YAlSnO5 in P1 | ML-r²SCAN+rVV10 | G: 83 GPa
Ba3Mn2TaO9 in C2/m | ML-r²SCAN+U | G: 93 GPa
CuAgZn6 in P4/mmm | ML-r²SCAN | G: 34.5 GPa
Sc2GaTiO6 in Pca2_1 | ML-r²SCAN+U | G: 76 GPa
MgSrTiO4 in Pnma | ML-r²SCAN | G: 50 GPa
Sc3W2Pt2N4 in R-3m | ML-r²SCAN | G: 115 GPa
ordered ZrAs0.5P0.5 in P6_3/mmc | ML-r²SCAN | G: 81 GPa
Ag2Pt2O7 in Fd-3m | ML-r²SCAN+rVV10 | G: 84 GPa